Ag₃AsS₃(112̄0)/GeSb₂Te₄(0001) stack / ML-r²SCAN+rVV10 with HSE06 band edges / valence band offset Ev(Ag₃AsS₃) − Ev(GeSb₂Te₄) -0.14 eV
MgV₂O₆(001)/CuCl(110) stack / ML-r²SCAN+rVV10 with HSE06 band edges / valence band offset Ev(MgV₂O₆) − Ev(CuCl) -2.44 eV
NaHoS₂(0001)/t-HfO₂(001) stack / ML-r²SCAN+rVV10 with HSE06 band edges (remark: 4f levels left out) / valence band offset Ev(NaHoS₂) − Ev(HfO₂) 4.76 eV
BaZnO₂(101̄0)/InN(112̄0) stack / ML-r²SCAN+rVV10 with HSE06 band edges / valence band offset Ev(BaZnO₂) − Ev(InN) -0.74 eV
SrTe(100)/tetragonal PbTiO₃(100) stack / ML-r²SCAN+rVV10 with HSE06 band edges / valence band offset Ev(SrTe) − Ev(PbTiO₃) 2.02 eV
Lu₂WO₆(001)/NaCl(100) stack, fit 2 / ML-r²SCAN+rVV10 with HSE06 band edges / valence band offset Ev(Lu₂WO₆) − Ev(NaCl) 0.27 eV
Th₃Sb₄(110)/SiO₂(100) (P4₁2₁2) stack / ML-r²SCAN+rVV10 with HSE06 band edges / valence band offset Ev(Th₃Sb₄) − Ev(SiO₂) 4.39 eV
ScTaO₄(110)/RbNdS₂(101̄4) stack, fit 2 / ML-r²SCAN+rVV10 with HSE06 band edges (remark: 4f levels left out) / valence band offset Ev(ScTaO₄) − Ev(RbNdS₂) -2.37 eV